Neural-network predictions for possibly hypothetical materials:

With ML-r²SCAN, we obtain for BaSb$_3$Ga$_2$ (space group P6/mmm) a lowest plasma frequency of 2.03 eV.
Calculations on V$_3$Mn$_3$B$_8$ (space group Pmm2) with ML-r²SCAN yield an elastic constant (C66) of 240.7 GPa.
With ML-r²SCAN, we obtain for Mn$_8$AlCo$_3$As$_5$ (space group Imm2) a largest spin moment within a sphere of 3.81 μB.
Calculations on CaCu$_3$Sb$_{10}$Pt$_{12}$Au$_3$ (space group P31m) with ML-r2SCAN+rVV10 yield an interband ε2 (1 eV) of 37.3.
With ML-r2SCAN shifted to the HSE06 gap, we obtain for Ag$_2$CdO$_4$ (space group I4$_1$/amd) a refractive index at long wavelengths of 2.44.
Calculations on Au$_2$Bi$_3$ (space group R$\bar{3}$m) with ML-r2SCAN+rVV10 yield an interband ε2 (1.5 eV) of 31.7.
Calculations on Sr$_2$ZnSe$_3$ (space group C2/m) with ML-HSE06 yield a density of 4.55 g/cm³.
Calculations on Ba$_2$GaGeAs (space group P2$_1$/m) with ML-r2SCAN+rVV10 yield a density of 5.05 g/cm³.
Calculations on BaSeO$_2$ (space group P$\bar{4}$2$_1$m) with ML-r2SCAN+rVV10 shifted to the HSE06 gap yield a refractive index at 589 nm of 2.02.
With ML-r²SCAN, we obtain for Mo$_2$Co$_2$In (space group P4/mbm) a largest spin moment within a sphere of 1.27 μB.
With ML-r2SCAN+rVV10 and r2SCAN, we obtain for S3SeTc2 (space group P-6m2) a largest longitudinal e of 0.03 C/m².
Calculations on Rb$_2$CoRh$_3$O$_8$ (space group C2) with ML-r²SCAN yield an electron density of states mass of 11.5 m_e.